Estimated by a model fitted to DFT

When a V_Hf vacancy beside Y on the Hf site in monoclinic HfO2 is calculated with estimated HSE06 (remark: shallow levels aren't counted), the 0/-1 ionization level above the VBM is 1.11 eV.